Learned estimates of DFT results for real and hypothetical materials (not calculations)

Calculations on Ti2Ta2Mn [I4/mmm] with ML-r²SCAN yield a Poisson ratio of 0.336.
With ML-r²SCAN, we obtain for Ca₂MnRh₂ [C2/c] a Poisson ratio of 0.318.
With ML-r²SCAN, we obtain for Rh₅IrAl₆ [Cmmm] a Poisson ratio of 0.279.
Calculations on Ta₂TiIr [P4/mmm] with ML-r²SCAN yield a Poisson ratio of 0.321.
Calculations on Bi₃Sb₂As [C2/m] with ML-r²SCAN+rVV10 yield a Poisson ratio of 0.259.
Calculations on Y3(BO3)S3 [P-1] with ML-r²SCAN yield a Poisson ratio of 0.285.
With ML-r²SCAN, we obtain for Co₅Au₃ [Cmmm] a Poisson ratio of 0.351.
Calculations on diantimony trisulfide [P2₁/c] with ML-r²SCAN+rVV10 yield a Poisson ratio of 0.232.
Calculations on NaHgAs [Pnma] with ML-r²SCAN yield a Poisson ratio of 0.300.
With ML-r²SCAN, we obtain for Cu₂NiSiS₄ [Fmm2] a Poisson ratio of 0.312.
Calculations on CdCuGe₂Sb₄ [I4̄] with ML-r²SCAN+rVV10 yield a Poisson ratio of 0.345.
With ML-r²SCAN+rVV10, we obtain for ScSe₂ [Immm] a Poisson ratio of 0.283.
With ML-r²SCAN+rVV10, we obtain for Sn₄AsInSe₂ [P2/m] a Poisson ratio of 0.313.
Calculations on Y5ZrCu6 [Cmmm] with ML-r²SCAN yield a Poisson ratio of 0.305.
With ML-r²SCAN+rVV10, we obtain for La₃AlC [Cmcm] a Poisson ratio of 0.287.
With ML-r²SCAN, we obtain for KNa₃Sb₄As₈S₂₄ [C2/c] a Poisson ratio of 0.266.
Calculations on MgZnNi4O8 [C2/m] with ML-r²SCAN+U yield a Poisson ratio of 0.288.
Calculations on Pd₅Ag₂Hf [I4/mmm] with ML-r²SCAN yield a Poisson ratio of 0.338.
Calculations on AgBiOTe [P4/nmm] with ML-r²SCAN yield a Poisson ratio of 0.322.
Calculations on Ba₃RaTa₁₂Mo₄O₄₂ [Imma] with ML-r²SCAN yield a Poisson ratio of 0.258.
With ML-r²SCAN, we obtain for Sr₂NiGa₅Si [Cmcm] a Poisson ratio of 0.254.
Calculations on Ru2IrSn [P4/mmm] with ML-r²SCAN yield a Poisson ratio of 0.290.
Calculations on Pr4Bi2AsP3 [P1] with ML-r²SCAN yield a Poisson ratio of 0.261.
Calculations on CaZn2Sn2O7 [I4/mmm] with ML-r²SCAN yield a Poisson ratio of 0.314.